At the ML-r2SCAN+rVV10 level, CsLaMgTe₃ (Cmcm) shows a valence-band hole effective mass of 0.96 m0.